Estimates for ideal, clean interfaces

When a Ca(001)/LaPO4(001) stack is calculated with surrogate r²SCAN+rVV10 (remark: this method failed a lab check: a work of adhesion's change between two substrates), the work of separation is 0.98 J/m².
When cubic HoTl(110) on cubic Na2Te(110) is calculated with surrogate r²SCAN+rVV10 (remark: this method failed a lab check: work of separation), the work of separation is 0.9 J/m².